| formula | space group | theory | estimated band gap [eV] |
|---|---|---|---|
| CrSc<sub>4</sub>Lu<sub>2</sub>N<sub>8</sub> | Cm, #8 | ML-r2SCAN | 0.27 |